These calculated values have been blurred a little, so none is exact

4H-SiC, nearest-neighbor pair of interstitial O and a B_Si substitution; approximate HSE06 (remark: B_Si–O_i can rearrange into a lower defect); binding energy (Fermi level at the conduction band's bottom) -0.11 eV
monoclinic ZrO2 in P21/c, N replacing an O atom beside Cl replacing an O atom; approximate HSE06 (remark: Cl_O–N_O(+5) may not be converged); position of the +5/+3 level above the VBM 0.96 eV
silicon, Ga substituting for Si paired with a Fe_i interstitial; approximate HSE06; complex binding energy with E_F at the conduction band's bottom -0.06 eV
orthorhombic Si2N2O, nearest-neighbour configuration of one H atom in an interstitial position and B on the Si sublattice; approximate HSE06; charge-conserving binding energy for B_Si(-1) + H_i(+1) → B_Si–H_i(0) 1.41 eV
zinc-blende InP, Se_P-Si_In complex; approximate HSE06 (remark: at or just beyond a band edge in HSE06); transition level above valence band (+2/0) 1.53 eV
α-quartz SiO2, carbon on the oxygen site next to an extra, interstitial fluorine atom; approximate HSE06 (remark: C_O–F_i(+3) can rearrange into a lower defect; C_O–F_i(+3) may not be converged; C_O–F_i can rearrange into a lower defect; the host may rearrange around C_O–F_i(+3)); transition level below conduction band (+3/+1) 6.37 eV
beta-Ga2O3, Li on the Ga sublattice paired with the Be_Ga substitutional defect at nearest-neighbour distance; approximate HSE06 (remark: the host may rearrange around Be_Ga–Li_Ga(+2)); binding energy (positive if they attract) (Be_Ga(+1) + Li_Ga(+1) → Be_Ga–Li_Ga(+2)) 0.47 eV
2H-WSe2, P at a Se site next to P at a Se site; approximate HSE06 (remark: P_Se–P_Se(0) has its parts in two layers); binding energy associated with P_Se(0) + P_Se(0) → P_Se–P_Se(0) 0.09 eV
bulk 2H-MoS2, single Mo vacancy paired with a single Se atom replacing S at nearest-neighbour distance; approximate HSE06 (remark: Se_S–v_Mo(-3) may not be converged; v_Mo(-3) may not be converged); complex binding energy with E_F at the conduction band's bottom 0.26 eV
quartz-type GeO2, F atom occupying an O site next to a H atom at an interstitial site; approximate HSE06; binding energy when E_F lies at the host's own trapped hole's level -0.29 eV
YOF in R-3m, Mn on interstitial sites with charge +3, rhombohedral, unpaired electrons: 4; approximate r2SCAN (remark: r2SCAN's barrier changed by +0.32 eV from the smaller supercell to the larger, so it may not be converged in the cell's size; In r2SCAN a form with the displaced host atom further from the guest, or the host further rearranged, lies up to 0.4 eV below the lowest compact form; In r2SCAN the search met a form with two or more host atoms on other elements' sites, 2.9 eV under the path's top; The r2SCAN search in 96 sites also met a path whose top is at only about 2.0 eV; The lowest form's or the saddle's largest moves, in the smaller cell and then in HSE06, add up to over 0.8 Å, so HSE06's value is less sure); migration barrier (within the (0 0 1) plane) 2.79 eV
rutile SnO2, mobile interstitial K carrying total charge +1; approximate r2SCAN; migration energy (along [0 0 1]) 0.36 eV
GaSb in F-43m, beryllium migration by the interstitial mechanism, zinc-blende, charge +2; approximate r2SCAN (remark: r2SCAN's barrier changed by +0.40 eV from the smaller supercell to the larger, so it may not be converged in the cell's size); energy barrier for diffusion (excluding formation) (in all three dimensions) 0.04 eV
ZnSe in F-43m, Ga_int^+1, zinc-blende; approximate HSE06; diffusion barrier (in all three dimensions) 0.66 eV
alpha-Al2O3 in R-3c, one Ga atom in place of a host Al atom and an interstitial O atom on neighbouring sites; approximate HSE06; transition level above valence band (+1/0) 1.51 eV
wurtzite GaN in P63mc, nearest-neighbour configuration of the Sn_Ga substitutional defect and S occupying one N site; approximate HSE06 (remark: at or just beyond a band edge in HSE06); (+1/0) level measured from the valence band maximum 3.11 eV
hexagonal BN, carbon atom occupying a boron site next to oxygen on the nitrogen site; approximate HSE06; +1/0 charge-state transition energy above the VBM 2.78 eV
anatase TiO2, diffusing Cl interstitials with charge +1; approximate r2SCAN; migration barrier (within the (0 0 1) plane) 1.04 eV
Ge-I, Ga on Ge's site next to N on Ge's site; approximate HSE06; association energy for Ga_Ge(-1) + N_Ge(-1) → Ga_Ge–N_Ge(-2) 0.23 eV
baddeleyite-type HfO2, Nb_Hf-Sn_Hf complex; approximate HSE06; transition level above valence band (+1/0) 3.93 eV
HfZrO4 in Pc, Mg at a site normally held by Hf with Sc at a site normally held by Hf as its nearest neighbour, an ordered alloy; approximate HSE06 (remark: the host may rearrange around Mg_Hf–Sc_Hf(0); the host may rearrange around Mg_Hf(+1); a lower state of Mg_Hf(+1) may be missing); binding energy associated with Mg_Hf(+1) + Sc_Hf(-1) → Mg_Hf–Sc_Hf(0) 1.24 eV
wurtzite ZnO, In_Zn-V_Zn pair in charge state -1; approximate r2SCAN; activation energy for migration (within the (0 0 1) plane) 1.58 eV
C in Fd-3m, C-site Al with an adjacent C vacancy with charge -2, diamond-cubic, unpaired electrons: 1; approximate HSE06 (remark: The r2SCAN search in the smaller supercell gave a path whose top lies 0.2 eV above this path's highest saddle in that same cell); migration energy (in all three dimensions) 7.34 eV
Y2O3 in Ia-3, interstitial Na diffusion, bixbyite, charge +1; approximate HSE06; migration barrier (in all three dimensions) 1.16 eV
InGaAs2 in P-4m2, mobile interstitial Cl in charge state -1, ordered zinc-blende; approximate r2SCAN (remark: The lowest form's or the saddle's largest moves, in the smaller cell and then in HSE06, add up to over 0.8 Å, so HSE06's value is less sure); diffusion barrier (within the (0 0 1) plane) 0.64 eV
InGaZnO4 in P2/m, Al on the Ga sublattice as a nearest neighbour of Zn on the Ga sublattice, an ordered alloy; approximate HSE06; transition level below conduction band (0/-1) 2.26 eV
zinc-blende AlAs, C on As's site next to interstitial H; approximate HSE06; 0/-2 level relative to the VBM 1.64 eV
zinc-blende CdTe, single Cd vacancy as a nearest neighbour of Ga occupying one Cd site; approximate HSE06; thermodynamic charge transition level (+1/-1) from the valence band 0.17 eV
wurtzite AlN in P63mc, Mg at a site normally held by Al as a nearest neighbour of the Li_Al substitutional defect; approximate HSE06; ε(+1/0) referenced to the valence band edge 0.42 eV
SiGe, ordered as zinc blende (the real alloy is random), As occupying one Si site and the As_Si substitutional defect on neighbouring sites; approximate HSE06 (remark: As_Si–As_Si(+2) can rearrange into a lower defect; As_Si–As_Si can rearrange into a lower defect); pair binding energy for a Fermi level at mid-gap -0.13 eV
hexagonal La2O3, Si_La-Si_La pair; approximate HSE06 (remark: the host may rearrange around Si_La–Si_La(-2)); 0/-2 ionization level above the VBM 4.83 eV
zinc-blende GaAs in F-43m, complex of B on the Ga sublattice and Se on the As sublattice at nearest-neighbour separation; approximate HSE06; charge-neutral pair binding energy -0.12 eV